Rough figures, taken from calculations and perturbed at random.

Question: For Sr in Cu at 700 K, what is the GB segregation energy at the energetically preferred site in approximate r2SCAN? Answer: -2.2 eV.
The GB segregation energy at the energetically preferred site for Ge-doped Co at 700 K, according to approximate r2SCAN, is about -0.37 eV.
The predicted GB segregation energy at the energetically preferred site for W in hcp Co at 400 K, using approximate r2SCAN, is about -0.08 eV.
Turning to Zn-doped Ti at 750 K, the approximate r2SCAN GB segregation energy at the energetically preferred site amounts to about -0.39 eV.
